monolayer GeSe on ZrSiS | ML-r2SCAN+rVV10 | unrelaxed work of separation 0.36 J/m²
1L-SnS contacted by CuZn(110) | ML-r2SCAN+rVV10 | unrelaxed work of separation 0.82 J/m²
1L-GaTe contacted by Ta(100) | ML-r2SCAN+rVV10 | unrelaxed work of separation 4.34 J/m²
1L-MoSSe (Se side down) contacted by NbSe<sub>2</sub> | ML-r2SCAN+rVV10 | unrelaxed work of separation 0.32 J/m²
monolayer HfSe2 on Ti(0001) | ML-r2SCAN+rVV10 | unrelaxed work of separation 2.32 J/m²
1L-PtTe<sub>2</sub> contacted by ZrTe<sub>2</sub> | ML-r2SCAN+rVV10 | unrelaxed work of separation 0.26 J/m²
1L-GaS contacted by As(0001) | ML-r2SCAN+rVV10 | unrelaxed work of separation 0.22 J/m²
monolayer SnO on IrO2(110) | ML-r2SCAN+rVV10 | unrelaxed work of separation 2.11 J/m²
1L-PtS<sub>2</sub> contacted by TaN(110) | ML-r2SCAN+rVV10 | unrelaxed work of separation 4.00 J/m²
monolayer phosphorene on Ru(10-10) | ML-r2SCAN+rVV10 | unrelaxed work of separation 5.21 J/m²
monolayer Sb2Te3 on Td-MoTe2 | ML-r2SCAN+rVV10 | unrelaxed work of separation 0.27 J/m²
1L-WSSe (Se side down) contacted by Ag(100) | ML-r2SCAN+rVV10 | unrelaxed work of separation 0.66 J/m²
monolayer GaSe on CoSi2(111) | ML-r2SCAN+rVV10 | unrelaxed work of separation 0.32 J/m²
1L-HfS<sub>2</sub> contacted by Cd(0001) | ML-r2SCAN+rVV10 | unrelaxed work of separation 0.52 J/m²
1L-HfS<sub>2</sub> contacted by ZrSiSe | ML-r2SCAN+rVV10 | unrelaxed work of separation 0.25 J/m²
monolayer PtS2 on HfTe2 | ML-r2SCAN+rVV10 | unrelaxed work of separation 0.24 J/m²
1L-GeS contacted by NiSi<sub>2</sub>(111) | ML-r2SCAN+rVV10 | unrelaxed work of separation 1.08 J/m²
1L-TiS<sub>3</sub> contacted by TiS<sub>2</sub> | ML-r2SCAN+rVV10 | unrelaxed work of separation 0.28 J/m²
1L-MoSSe (Se side down) contacted by TiC(100) | ML-r2SCAN+rVV10 | unrelaxed work of separation 0.45 J/m²
1L-MoTe<sub>2</sub> contacted by Ag(100) | ML-r2SCAN+rVV10 | unrelaxed work of separation 0.79 J/m²
1L-HfS<sub>2</sub> contacted by Re(10-10) | ML-r2SCAN+rVV10 | unrelaxed work of separation 2.18 J/m²
1L-PtSe<sub>2</sub> contacted by RuAl(110) | ML-r2SCAN+rVV10 | unrelaxed work of separation 1.81 J/m²
1L-BiOCl contacted by Ti(10-10) | ML-r2SCAN+rVV10 | unrelaxed work of separation 4.87 J/m²
1L-HfS<sub>2</sub> contacted by Tl(10-10) | ML-r2SCAN+rVV10 | unrelaxed work of separation 0.50 J/m²